Compound; Space group; Case; Functional; Remark; Result
Ga0.9375Al0.0625N–In0.375Al0.1875Ga0.4375N heterointerface, (0001) orientation, at the in-plane lattice constant of GaN; -; -; ML-HSE06 + spin-orbit coupling; this method failed a lab check; hole barrier from the first layer into the second -0.31 eV
amorphous Si20.7Al6.7Ta6O66.6; -; -; an ML model of a learned potential; -; density 3.15 g/cm³
BaAlO4; C2221; V_Al migration, ion charge: 2, path: the easiest; ML-r2SCAN+U on a learned potential's paths; -; migration barrier 1.58 eV
Ge/Hg0.0625Mg0.9375S0.625Se0.375 on ZnS0.125Se0.875(001); -; -; ML-HSE06 + spin-orbit coupling; this method failed a lab check; electron barrier from the first layer into the second 0.12 eV
P42/mnm SnO2(100) on P42/nmc HfO2(101); -; -; ML-r2SCAN+rVV10 with HSE06 band edges; -; valence offset (film less substrate) -0.18 eV
Sn(100) (I41/amd)/Li2PdO2(001) (Immm) junction; -; -; ML-r2SCAN+rVV10; this method failed a lab check; work of separation 0.49 J/m²
RbCo15ZnBe7Ge8Te32; P1; -; ML-HSEsol; -; estimated band gap 0.81 eV
K6Si2O7; P21/c; C on Si's site; ML-HSE06; further charges may be stable; transition level above valence band (0/-1) 4.78 eV